Machine-learning estimates, not calculations

formula	theory	remark	interfacial work of separation [J/m2]
SrN2O6 (110) (Pa-3) on a CdTe (110) (F-43m) substrate	ML-predicted r2SCAN+rVV10	-	0.3
Cmcm ZrGe2(010) on Pnma IrGe(001)	ML-predicted r2SCAN+rVV10	-	2.9
P-3m1 PdTe2(0001) on 4H SiC(0001)A	ML-predicted r2SCAN+rVV10	this method failed a lab check: work of separation	1.4
HoTe (100) (Fm-3m) on a ZrRu (100) (Pm-3m) substrate	ML-predicted r2SCAN+rVV10	-	2.6